Values estimated by a neural network for possibly hypothetical materials:

Task: estimate the ML-r²SCAN result for a-HfSiO4 covered by IrMo (remark: a learned potential made the glass; this method failed a lab check).
Answer: effective work function 4.5 eV

Q: What does ML-r²SCAN give for crystalline Hf3TiV4 on amorphous Al2O3 (remark: a learned potential made the glass; this method failed a lab check)?
A: The effective work function is 3.6 eV.

Task: estimate the ML-r²SCAN result for a-HfSiO4 covered by Ga3La (remark: a learned potential made the glass; this method failed a lab check).
Answer: effective work function 3.7 eV

Q: What does ML-r²SCAN give for a-HfO2 covered by ZrPb (remark: a learned potential made the glass; this method failed a lab check)?
A: The effective work function is 3.7 eV.

Task: estimate the ML-r²SCAN result for crystalline RuTi on amorphous Al2O3 with 4.5 O/nm² between them (remark: a learned potential made the glass; this method failed a lab check).
Answer: effective work function 4.3 eV

Q: What does ML-r²SCAN give for a-HfO2 covered by largely disordered LuZr (remark: a learned potential made the glass; this method failed a lab check)?
A: The effective work function is 3.4 eV.

Q: What does ML-r²SCAN give for a-Al2O3 covered by ZnZr (remark: a learned potential made the glass; this method failed a lab check)?
A: The effective work function is 3.8 eV.

Task: estimate the ML-r²SCAN result for a-SiO2 covered by BePt (remark: a learned potential made the glass; this method failed a lab check).
Answer: effective work function 4.3 eV